Machine-learning estimates.

According to ML-r²SCAN+rVV10, CuPTe2 (Pnma) has an E of 45.2 GPa.
According to ML-r²SCAN+rVV10, Ir(111) on Si-ended CoSi(111) (FeSi structure) (remark: this method failed a lab check) has a contact angle (CA) of 65 °.